Estimates, from a fitted model

# ML-estimated band gap energy [electron volts]; ML-estimated high-frequency permittivity
Pbca Cl3GaH3N | 5.67, 2.68
Ag2CuPS4 | 2.44, 6.4
PbO1.92S0.08 | 2.06, 5.6
Be0.4Ca0.6O | 6.94, 3.14
Ba6CdSb2MoO7 | 1.03, 6.1
CrCuOF | 2.39, 5.3
cadmium strontium oxide (Cd0.09Sr0.91O) | 4.87, 3.59
ClO4Rb0.8Tl0.2 | 5.23, 2.33
Mn3K3P11S32 | 2.56, 4.77
Mn0.9P4S0.1 | 0.33, 16.3
PtK2P2S6 | 2.17, 4.46
Tl3Al2Mg3As3S12 | 2.39, 5.6
CaAl2Te4 | 2.08, 7.1
KCuSe0.01Te0.99 | 1.77, 6.2
KGeI3 | 1.85, 5.7
neodymium magnesium phosphide (NdMg3P3) (P63/mmc) | 1.20, 9.0